Provenance: each value below was estimated by a machine-learned model emulating the named method, and none was calculated or measured. Some random noise has been added.

The ML-estimated r2SCAN number for the energy of segregation (dopant at the optimal interface site minus dopant in the semiconductor) of an interstitial Nb atom where AuCu3 meets SiGe(001) (remark: an idealized interface) is -1.37 eV.
For the segregation energy (final minus initial energy as the dopant leaves the semiconductor interior for the best interface site) of an extra Cr atom between lattice sites at the interface of CoSi on Si(111) (remark: an idealized interface), ML-estimated r2SCAN yields -2.1 eV.
For one Mg atom in place of a host Ge atom at the interface of Ti5Si3 (Mn5Si3 type) on Ge(110) (remark: an idealized interface), the dopant segregation energy at the ML-estimated r2SCAN level of theory is -2.2 eV.
The entry for a single Bi atom replacing Si at the Si(001) face beneath a layer of amorphous Al2Ti2O7 (remark: an idealized interface; a learned potential made the glass) records the ML-estimated r2SCAN interface segregation energy (lowest-energy interface site minus semiconductor bulk site) as -0.5 eV.
ML-estimated r2SCAN predicts the interface segregation energy (lowest-energy interface site minus semiconductor bulk site) for an interface between Be and Si(110) containing one Pd atom in an interstitial position (remark: an idealized interface) to be about -1.8 eV.
Entry for the Li_i defect at the boundary between SiGe(001) and a film of amorphous La0.6Sc0.4O1.5 (remark: an idealized interface; a learned potential made the glass): ML-estimated r2SCAN interfacial segregation energy = about -1.32 eV.
For a system consisting of substitutional S on the Ge site at the interface between TaNi2Ga and Ge(001) (remark: an idealized interface), the ML-estimated r2SCAN bulk-to-interface segregation energy is -1.7 eV.
Entry for In substituting for Ge located at the Ge(001)/Mo8P5 (relaxed from COD 1527600) boundary (remark: an idealized interface): ML-estimated r2SCAN interfacial segregation energy = about -0.8 eV.
Q: What is the ML-estimated r2SCAN interfacial segregation energy for B at a site normally held by Si at the SiGe(110) face beneath a layer of Ti3Rh5 (remark: an idealized interface)? A: about -0.1 eV.
ML-estimated r2SCAN | the Be (hcp)/Ge(110) interface with a substitutional Bi atom (remark: an idealized interface) | energy of segregation (dopant at the optimal interface site minus dopant in the semiconductor) | about -1.0 eV
